{"formula": "In0.3125Ga0.6875As0.75Sb0.25/ZnMgSe (75% Zn) heterojunction, (001) orientation, at the in-plane lattice constant of GaAs", "xc": "ML-HSE06 with spin–orbit coupling", "remark": "this method failed a lab check", "VBO (first layer − the second layer) [eV]": 1.6}
{"formula": "Ge/SiGe (28.125% Ge) heterojunction, (001) orientation, at the in-plane lattice constant of Si0.8125Ge0.1875", "xc": "ML-HSE06 with spin–orbit coupling", "remark": "this method failed a lab check", "VBO (first layer − the second layer) [eV]": 0.8}
{"formula": "In0.625Ga0.375As0.875P0.125/AlAs heterojunction, (110) orientation, at the in-plane lattice constant of GaAs", "xc": "ML-HSE06 with spin–orbit coupling", "remark": "this method failed a lab check", "VBO (first layer − the second layer) [eV]": 0.8}
{"formula": "Al0.75Ga0.25As0.9375P0.0625/GaPSb (12.5% Sb) heterojunction, (001) orientation, at the in-plane lattice constant of GaAs", "xc": "ML-HSE06 with spin–orbit coupling", "remark": "this method failed a lab check", "VBO (first layer − the second layer) [eV]": -0.4}